Machine-learning estimates, not calculations

crystal, symmetry, system, theory, association energy for Li_Hf(-1) + K_i(+1) → Li_Hf–K_i(0) [eV]
monoclinic HfO2, P21/c, Li_Hf-K_i complex, surrogate HSE06, 1.56